Estimated by a model fitted to DFT

surrogate HSE06 gives the +4 state of Zr interstitial in C (Fd-3m) (diamond-cubic) a migration barrier of 2.59 eV. ML-predicted HSE06 gives substitutional Nb on the B sublattice diffusing with a B vacancy in the -2 charge state in BAs (F-43m) (zinc-blende) an energy barrier for diffusion (excluding formation) of 3.62 eV. ML-predicted HSE06 gives Ru_int(+1) in HfO2 (polar orthorhombic) a migration barrier of 2.63 eV. ML-HSE06 hybrid DFT gives vanadium migration by the interstitial mechanism in WS2 (P63/mmc) (bulk 2H, charge +2) a migration barrier of 1.46 eV. estimated HSE06 gives Zr migration by the interstitial mechanism in GaP (F-43m) (zinc-blende, charge 0) a migration enthalpy of 1.69 eV. ML-estimated r2SCAN gives the 0 state of S_i in wurtzite BeO a rate-limiting migration barrier of 1.45 eV. ML-predicted r2SCAN gives I on interstitial sites with charge +3 in GaN (wurtzite) a migration barrier of 1.47 eV. ML-estimated HSE06 predicts that the -2 state of Si on interstitial sites in ZrO2 (monoclinic) has a migration barrier of 1.9 eV. ML-predicted r2SCAN gives S on C moving with a neighbouring V_C in rock-salt TaC an energy barrier for diffusion (excluding formation) of 3.57 eV. ML-estimated r2SCAN predicts that Pd interstitial, q = +3 in wurtzite ZnO has a migration enthalpy of 0.88 eV. ML-estimated HSE06 gives N atom at an interstitial site with charge -2 in 4H-SiC a diffusion barrier of 2.08 eV. ML-predicted r2SCAN gives Re migration by the vacancy mechanism in ZrN (Fm-3m) (rock-salt, on Zr's site, paired with a vacancy of Zr) a diffusion barrier of 4.01 eV. ML-predicted r2SCAN predicts that the As interstitial in the +3 charge state in YF3 (orthorhombic) has a migration barrier of 1.74 eV. ML-r2SCAN predicts that B on interstitial sites in charge state +3 in GaSb (F-43m) (zinc-blende) has an energy barrier for diffusion (excluding formation) of 0.8 eV. surrogate HSE06 gives Ge interstitial in the +4 charge state in orthorhombic Si2N2O a migration barrier of 1.22 eV. estimated r2SCAN predicts that In substituting Ge and migrating via a Ge vacancy in charge state -5 in GeO2 (rutile) has a hopping barrier for long-range diffusion of 2.51 eV. ML-r2SCAN gives O migration by the interstitial mechanism in GaAs (F-43m) (zinc-blende, charge 0) a long-range migration barrier of 1.92 eV. ML-predicted HSE06 predicts that Sb in interstitial configuration in the 0 charge state in AlAs (F-43m) (zinc-blende) has a migration enthalpy of 1 eV. estimated r2SCAN gives interstitially diffusing K with charge +1 in CaF2 (Fm-3m) (fluorite-type) a hopping barrier for long-range diffusion of 2.03 eV. surrogate r2SCAN predicts that Pd in interstitial configuration, q = +2 in WSe2 (P63/mmc) (bulk 2H) has a migration barrier of 1.13 eV. surrogate HSE06 gives C migration by the vacancy mechanism in ZnSe (F-43m) (zinc-blende, on Se's site, paired with a vacancy of Se, charge 0) an energy barrier for diffusion (excluding formation) of 2.01 eV. ML-HSE06 gives Ru_int in charge state +4 in Al2O3 (R-3c) (corundum) a kinetic barrier to long-range diffusion of 4.4 eV. estimated r2SCAN gives Nb(Si) diffusing via V(Si) in fluorite-type CoSi2 a migration barrier of 2.11 eV. ML-estimated r2SCAN predicts that interstitial Hf in the +2 charge state in SnO (tetragonal) has a migration enthalpy of 1.33 eV. ML-predicted r2SCAN gives the Ta interstitial carrying total charge +1 in Ge (Fd-3m) (diamond-cubic) a migration energy of 1.57 eV. ML-r2SCAN predicts that C migration by the interstitial mechanism in Si3N4 (P63/m) (β-phase, charge -2) has a hopping barrier for long-range diffusion of 1.05 eV. ML-predicted r2SCAN predicts that Cd atom at an interstitial site with charge 0 in α-quartz SiO2 has an energy barrier for diffusion (excluding formation) of 0.14 eV. surrogate r2SCAN gives vacancy-mediated strontium diffusion in Si (Fd-3m) (diamond-cubic, on Si's site, paired with a vacancy of Si, charge 0) an energy barrier for diffusion (excluding formation) of 2.46 eV. estimated r2SCAN predicts that vacancy-mediated Sr diffusion in Sc2O3 (Ia-3) (bixbyite, on Sc's site, paired with a vacancy of Sc, charge -4) has a rate-limiting migration barrier of 2.74 eV. ML-predicted r2SCAN predicts that Ta interstitial in charge state +1 in bulk 2H-MoS2 has a hopping barrier for long-range diffusion of 1.42 eV. surrogate HSE06 gives the 0 state of mobile interstitial Ni in LaAlO3 (rhombohedral) an activation energy for migration of 1.18 eV. estimated r2SCAN predicts that vacancy-mediated Pt diffusion in Rh (Fm-3m) (fcc, on Rh's site, paired with a vacancy of Rh) has a diffusion barrier of 1.86 eV.